Task: estimate the ML-r2SCAN result for YPd$_2$B (No. 180).
Answer: lowest bulk plasmon energy 12 eV